formula & symmetry & functional & result \\
\hline
Li3Mg2Fe4PO12 & P21 & ML-r²SCAN+U shifted to the HSE06 gap & refractive index along the c axis at 589 nm 1.99 \\
Ba2Pt4CuBi3 & P-4m2 & ML-r2SCAN & vF,rms 5.58 ×10⁵ m/s \\
AuAlGa & P4/nmm & ML-r2SCAN & interband imaginary permittivity ε″ at 1 eV 20.0 \\
Y3Pd2Zn3 & P-62m & ML-r2SCAN & reflectivity (450 nm) 50.3 % \\
RbTl2AgBr4 & Cmcm & ML-r²SCAN+rVV10 shifted to the HSE06 gap & optical absorption coefficient for vertical transitions at a wavelength of 589 nm 0.0 per μm \\
Dy4Sc2Ta3Al3C2N4 & P1 & ML-PBEsol & theoretical density 8.90 g/cm^3 \\
Sr2Ni5Zn5 & Pmmm & ML-r2SCAN & plasmonic figure of merit −ε′/ε″ at 633 nm 0.55 \\
La8Au2Ce & C2/m & ML-r2SCAN & interband imaginary permittivity ε″ at 0.75 eV 68 \\
TiGaSi & Pnma & ML-r2SCAN & elastic stiffness constant C33 239 GPa \\
Mg3NiW2 & Cmmm & ML-r2SCAN & bulk modulus under hydrostatic loading 106 GPa \\
YMg2Pt4Ge4 & I-42m & ML-r2SCAN & hyperbolic bandwidth 0.000 eV \\
B15H11Br2MnSe3 & C2/c & ML-r²SCAN+rVV10 shifted to the HSE06 gap & photon energy at which the direct absorption coefficient reaches 1 μm⁻¹ 3.90 eV \\
Cs2RbCrBr6 & P-1 & ML-r²SCAN+U+rVV10 shifted to the HSE06 gap & optical absorption coefficient for vertical transitions at a wavelength of 589 nm 0.0 per μm \\
SrNi3(110) surface & Pm-3m & ML-r2SCAN & direction-averaged surface stress (tensile positive) 1.14 N/m \\
RbLi6PaO6 & R-3m & ML-r2SCAN & F_vib(1000 K) -200 meV per atom \\
Cs4SSe & P4/mmm & ML-r²SCAN+rVV10 shifted to the HSE06 gap & zero-frequency electronic birefringence Δn(0) 0.0073 \\